Within an ML model of the study of adsorption in HSE06+D4 (starting from r2SCAN's structures), the (0001) surface plane of YTm3Ga8Ge4 (space group No. 164) is found to have a CO adsorption energy (HSE06+D4) of -0.88 eV.
The (210) surface of Hf2MnCo (space group Fm-3m) was studied in an ML model of the study of adsorption in HSE06+D4 (starting from r2SCAN's structures), where its sulfur adsorption energy E_ads at the HSE06-D4 level equals -3.72 eV.
The (110) surface plane of ZnNiIn4 (space group No. 140) was studied in ML-RPBE, where its CO adsorption energy (RPBE) equals -0.87 eV.
Within ML-r²SCAN, the (0001) surface plane of Pd2NbAu (space group No. 160) is found to have a ΔE_NH3* (r2SCAN) of -0.71 eV.